ML estimates for real and hypothetical materials (not calculations).

We ran ML-r2SCAN on rhombohedral La2Zr2Si2Pd3Rh3 in R3m and found that its electrical resistivity at 300 K is 86 μΩ·cm.
We ran ML-r2SCAN on triclinic La2GdB14Pd4 in P-1 and found that its electrical resistivity at 300 K is 41.3 μΩ·cm.
When tetragonal Al3AuCa in I4mm is calculated with ML-PBEsol with spin–orbit coupling, the electrical resistivity at 300 K is 11.4 μΩ·cm.
We ran ML-PBEsol on Ge8S3 in P4/mmm and found that its electrical resistivity at 300 K is 46.0 μΩ·cm.
We ran ML-PBEsol on Heusler SnCo2Sc and found that its electrical resistivity at 300 K is 13.6 μΩ·cm.
We ran ML-r2SCAN on tetragonal CoMn2B2 in P4/mbm and found that its electrical resistivity at 300 K is 29.5 μΩ·cm.
When orthorhombic Rh5InTa2 in Pbam is calculated with ML-r2SCAN, the electrical resistivity at 300 K is 47 μΩ·cm.
We ran ML-r2SCAN on Pd5LiTe in P4/mmm and found that its electrical resistivity at 300 K is 14.2 μΩ·cm.